K$_{2}$GeTe$_{4}$ (P2$_{1}$/c), K–Ge antisite pair, charge: 0 | ML-r2SCAN+rVV10 | formation energy of a close antisite pair 2.27 eV
KTa$_{0.75}$Sb$_{0.25}$O$_{3}$–SrHfO$_{3}$ heterointerface, pseudomorphic on PrScO$_{3}$(001) | an ML model of a dielectric-dependent hybrid + SOC (remark: this method failed a lab check) | E$_{v}$(KTa$_{0.75}$Sb$_{0.25}$O$_{3}$) - E$_{v}$(SrHfO$_{3}$) 0.11 eV
Ag$_{5}$S$_{3}$ (C2) | ML-r2SCAN+rVV10 | bare plasma frequency ω$_{pl}$ 2.24 eV
Na$_{2}$Al$_{2}$TeO$_{3}$ (C2) | ML-r2SCAN+rVV10 | effective mass of holes 1.90 m_e
CuVS3 (R-3) | ML-r2SCAN+rVV10, quasi-harmonic to first order | mean linear thermal expansion coefficient at 300 K from r2SCAN 14.9 ppm/K
SnSe$_{2}$(0001) (P-3m1) contacted by LiTl(111) (Pm-3m) | ML-r2SCAN+rVV10 with HSE06 band edges (remark: this method failed a lab check) | n-type Schottky barrier height 0.15 eV
Ge (Fd-3m), point defect C$_{\mathrm{Ge}}$, in the growth environment that most promotes this defect | ML-r2SCAN with HSE06 band edges (remark: further charges may be stable) | defect formation energy at mid-gap 2.45 eV
CdPdF$_{6}$ (R-3), point defect Li$_{\mathrm{Cd}}$ | ML-DD-RSH-CAM (remark: further charges may be stable) | (0/-1) thermodynamic transition level above the valence band edge 2.36 eV